Values estimated by a neural network for real and hypothetical materials (not calculations).

- junction between InₓGa₁₋ₓAs (x = 0.625) and ZnₓMg₁₋ₓSe (x = 0.1875) on a (001) GaAs substrate: ML-HSE06 + spin-orbit coupling (remark: this method failed a lab check) conduction-band edge of Zn₀.₁₈₇₅Mg₀.₈₁₂₅Se above that of In₀.₆₂₅Ga₀.₃₇₅As 0.84 eV
- CdS0.1875Te0.8125/Zn0.25Cd0.4375Mg0.3125Te on CdTe(110): ML-HSE06 + spin-orbit coupling (remark: this method failed a lab check) conduction-band edge of Zn₀.₂₅Cd₀.₄₃₇₅Mg₀.₃₁₂₅Te above that of CdS₀.₁₈₇₅Te₀.₈₁₂₅ 0.58 eV
- junction between Si₀.₂₁₈₇₅Ge₀.₆₈₇₅Sn₀.₀₉₃₇₅ and In₀.₃₁₂₅Ga₀.₆₈₇₅As₀.₈₁₂₅P₀.₁₈₇₅ on a (110) GaAs substrate: ML-HSE06 + spin-orbit coupling (remark: this method failed a lab check) conduction-band edge of In₀.₃₁₂₅Ga₀.₆₈₇₅As₀.₈₁₂₅P₀.₁₈₇₅ above that of Si₀.₂₁₈₇₅Ge₀.₆₈₇₅Sn₀.₀₉₃₇₅ -0.06 eV
- junction between GaAs₁₋ₓSbₓ (x = 0.125) and InₓAl₁₋ₓP (x = 0.125) on a (110) Ge substrate: ML-HSE06 + spin-orbit coupling (remark: this method failed a lab check) conduction-band edge of In₀.₁₂₅Al₀.₈₇₅P above that of GaAs₀.₈₇₅Sb₀.₁₂₅ -0.07 eV